Machine-learning estimates, not calculations

We ran ML-r2SCAN on Mo_C with a neighbouring V_C in charge state 0 in SiC [F-43m] (3C) and found that its rate-limiting migration barrier is 5.45 eV.
We ran ML-estimated r2SCAN on diffusing Ni interstitials with charge +2 in GaSb [F-43m] (zinc-blende) and found that its migration energy is 0.53 eV.